Pt4Zn11Al (I4/mmm) | ML-GGA-PBEsol | shear modulus G: 53 GPa
trigonal Rb₁₅La₂Ho₃P₁₀ (P3̄m1) | ML-r²SCAN+rVV10 | shear modulus G: 10.9 GPa
orthorhombic Ca₃CdS₄ (Pcca), Cd vacancy diffusion, ion charge: 1, path: the easiest | ML-r²SCAN on a learned potential's paths | migration barrier: 1.50 eV
monoclinic Sr₅Hf₃GeB₆O₂₂ (C2) | ML-r2SCAN meta-GGA | estimated bandgap energy: 5.22 eV
NaTaO₃–PbSnO₃ heterointerface on LaScO₃(001) | an ML model of a dielectric-dependent hybrid + spin-orbit coupling (remark: this method failed a lab check) | barrier height for holes going from NaTaO₃ to PbSnO₃: -0.52 eV
monoclinic Rb₆Sc₁₀Cr₂Te₁₈S₃ (C2) | ML-r2SCAN meta-GGA | high-frequency dielectric constant ε∞ (r2SCAN): 7.96
Sb in Ir at 500 K | ML-r2SCAN meta-GGA | Gibbs free energy of grain boundary segregation: -1.07 eV
rhombohedral GaZr₂(PO₄)₃ (R3̄c), (011̄2) surface plane, from the bulk band edges | ML-HSE06 hybrid DFT | VBM depth below vacuum: 8.19 eV